Estimated by a model fitted to DFT

4H-SiC, As_Si-Sn_Si complex | ML-estimated HSE06 | binding energy of the complex formed via As_Si(+1) + Sn_Si(0) → As_Si–Sn_Si(+1) -0.03 eV
HfO2 (Pca21), Al on Hf's site next to Mo on Hf's site | ML-HSE06 | binding energy (positive if they attract) (Al_Hf(-1) + Mo_Hf(-5) → Al_Hf–Mo_Hf(-6)) -0.34 eV